# Neural-network predictions for possibly hypothetical materials

With ML-DFT-r2SCAN, we obtain for LiSb2IrO6 (space group No. 2) a VB1–VB2 splitting in the spin channel of the VBM of 0.163 eV.
With ML-DFT-r2SCAN, we obtain for SrCa2YAu4 (space group No. 166) an imaginary permittivity ε″ at 633 nm of 4.5.
With ML-DFT-r2SCAN, we obtain for Tc8AuSc2 (space group No. 12) a ħω_p (intraband, unscreened) of 3.73 eV.
Calculations on the (011) face of arsenopyrite iron sulfarsenide (from the bulk band edges) with ML-DFT-r2SCAN yield an electron affinity of 4.41 eV.
With ML-r2SCAN+rVV10 shifted to the HSE06 gap, we obtain for Cs2CaI3Cl (space group No. 1) a photovoltaic efficiency limit of a 0.5 μm film from direct optical transitions of 0.0 %.
With ML-r2SCAN with HSE06 band edges, we obtain for an In dopant on a Cd site in Suzuki phase Na6CdCl8 (at the defect's most favorable μ limit) (remark: further charges may be stable) a formation energy (charge -1, Fermi level at VBM) of 5.06 eV.
With ML-DFT-r2SCAN, we obtain for Ti8Cu3Ga (space group No. 123) an elastic constant C13 of 116 GPa.
With ML-DFT-r2SCAN, we obtain for Mo3Rh (space group No. 223) an interband imaginary permittivity ε″ at 1.25 eV of 63.
With ML-r2SCAN with HSE06's shift, we obtain for amorphous La0.54Te0.46O0.442N0.858 (remark: a learned potential made the glass; this method failed a lab check) a refractive index at 633 nm of 2.318.
With ML-r2SCAN+rVV10, we obtain for KH15C15O4 (space group No. 15) a predicted hydrostatic deformation potential of the lowest direct gap (dE/d ln V) of 1.17 eV.
Calculations on C3H12YCl3N6S3 (space group No. 9) with ML-r2SCAN shifted to the HSE06 gap + spin-orbit coupling yield a birefringence Δn at 589 nm of 0.136.
With ML-DFT-r2SCAN, we obtain for Ba2PdCo3Ge4 (space group No. 115) an elastic constant C12 of 27 GPa.
Calculations on NiPdGe2 (space group No. 11) with ML-DFT-r2SCAN yield an elastic anisotropy (universal index) of 1.01.
With ML-DFT-r2SCAN, we obtain for Pt5In3 (space group No. 65) an energy of the lowest plasmon mode of 16.1 eV.
With ML-r2SCAN shifted to the HSE06 gap, we obtain for MgCoF5 (space group C2/c) a refractive index at 589 nm of 1.53.
Calculations on NaC6F5 (space group No. 3) with ML-r2SCAN+rVV10 yield a predicted Eg^dir of 3.48 eV.
Calculations on SnAs2S6 (space group No. 146) with ML-r2SCAN+rVV10 yield an electron effective mass along the c axis of 0.66 m₀.
Calculations on Zr6MnPd3Zn2O2 (space group No. 166) with ML-DFT-r2SCAN yield a magnetic polarization J of 0.017 T.
Calculations on K2Rb2Na2CrCoH12 (space group No. 225) with ML-DFT-r2SCAN yield a r2SCAN-calculated gap in the absence of spin-orbit effects of 2.33 eV.
Calculations on LiScSi2Se6 (space group No. 146) with ML-r2SCAN+rVV10 yield a net spin moment of 0.000 Bohr magnetons per atom.
With ML-DFT-r2SCAN, we obtain for Er2Au2Co (space group P42/mnm) an elastic constant C12 of 86 GPa.
Calculations on Sm2CuGe2O8 (space group Cm) with ML-r2SCAN shifted to the HSE06 gap yield a Δn(λ → ∞) of 0.071.
Calculations on Na3Ni3IO8 (space group R-3m) with ML-r2SCAN+U yield a hole DOS effective mass of 9.9 m₀.
With ML-DFT-r2SCAN, we obtain for RbScTe2 (space group No. 160) a r2SCAN-calculated gap in the absence of spin-orbit effects of 1.00 eV.
With ML-DFT-r2SCAN, we obtain for LaBiOS2 (space group No. 2) a me* (DOS) of 1.29 m₀.
With ML-DFT-r2SCAN, we obtain for Ni4Pt4Ga (space group No. 139) a magnon bandwidth W of 471 meV.
Calculations on Y2RhN2 (space group No. 139) with ML-DFT-r2SCAN yield an elastic anisotropy (universal index) of 0.44.
Calculations on CaNiPtGe2 (space group I-4m2) with ML-DFT-r2SCAN yield a plasma frequency along the direction where it is highest of 5.25 eV.
With ML-r2SCAN with HSE06 band edges, we obtain for a S dopant on a Br site in lanthanum oxide bromide (space group No. 129) (remark: further charges may be stable) a (+1/0) CTL below the CBM of 3.88 eV.
With ML-DFT-r2SCAN, we obtain for Ba3Ru4Hg2As4 (space group No. 12) an unsigned degree of spin polarisation at EF of 2.6 %.
Calculations on Li3PaGe2Te6 (space group No. 12) with ML-r2SCAN+rVV10 yield a predicted SOC-corrected minimum direct gap of 0.86 eV.
Calculations on the tungsten dioxide (111)/yttrium (0001) interface with ML-r2SCAN+rVV10 (remark: this method failed a lab check) yield an adhesion energy Wad (capped at twice the metal's surface energy) of 2.41 J m-2.